Q: What does ML-r2SCAN+rVV10 give for a-Ga₁₁Se₃₁Te₅₈ (remark: a learned potential made the glass)?
A: The Young's modulus is 20.2 GPa.

Task: estimate the ML-r2SCAN+rVV10 result for a-Ge₁₂Sb₅₃Te₃₅ (remark: a learned potential made the glass).
Answer: Young's modulus 26.6 GPa

Task: estimate the ML-r2SCAN+rVV10 result for amorphous Si75Nb19H6 at 2.381 g/cm³ (remark: a learned potential made the glass).
Answer: Young's modulus 128 GPa

Q: What does ML-r2SCAN+rVV10 give for amorphous Mg51Al49 oxynitride with 25% N (remark: a learned potential made the glass)?
A: The Young's modulus is 145 GPa.

Q: What does ML-r2SCAN+rVV10 give for a-Ba₀.₄₅Bi₀.₃₄La₀.₂₁O₁.₂₇₅ (remark: a learned potential made the glass)?
A: The Young's modulus is 38.7 GPa.

Task: estimate the ML-r2SCAN+rVV10 result for a-Sb₄₉Se₁₄Te₃₇ (remark: a learned potential made the glass).
Answer: Young's modulus 22.0 GPa

Q: What does ML-r2SCAN+rVV10 give for a-Al₀.₄₃Y₀.₃La₀.₂₇O₁.₅ (remark: a learned potential made the glass)?
A: The Young's modulus is 103 GPa.

Task: estimate the ML-r2SCAN+rVV10 result for a-W₀.₉Ba₀.₁OxNy (N/(N+O) = 0.07) (remark: a learned potential made the glass).
Answer: Young's modulus 41.4 GPa

Q: What does ML-r2SCAN+rVV10 give for a-Sb₉Se₂₈Te₆₃ (remark: a learned potential made the glass)?
A: The Young's modulus is 18.7 GPa.

Task: estimate the ML-r2SCAN+rVV10 result for amorphous Zr46Ca48O6 at 2.788 g/cm³ (remark: a learned potential made the glass).
Answer: Young's modulus 50.7 GPa

Q: What does ML-r2SCAN+rVV10 give for amorphous La55Co45 oxide (remark: a learned potential made the glass)?
A: The Young's modulus is 79 GPa.

Q: What does ML-r2SCAN+rVV10 give for amorphous Si46P37In17 oxide (remark: a learned potential made the glass)?
A: The Young's modulus is 59 GPa.

Q: What does ML-r2SCAN give for B₃₂Ni₆₂Ta₆ amorphous alloy (remark: a learned potential made the glass; the modulus is about 15% above a fully relaxed glass's)?
A: The Young's modulus is 169 GPa.

Q: What does ML-r2SCAN give for Cu₄₃P₂₀Zr₃₇ amorphous alloy (remark: a learned potential made the glass; the modulus is about 15% above a fully relaxed glass's)?
A: The Young's modulus is 115 GPa.

Task: estimate the ML-r2SCAN+rVV10 result for a-In₀.₃La₀.₂₈Zn₀.₂₈Ge₀.₁₄O₁.₄₃ (remark: a learned potential made the glass).
Answer: Young's modulus 87 GPa

Task: estimate the ML-r2SCAN+rVV10 result for a-Si₀.₅₄Zn₀.₂₇In₀.₁₉O₁.₆₃₅ (remark: a learned potential made the glass).
Answer: Young's modulus 76 GPa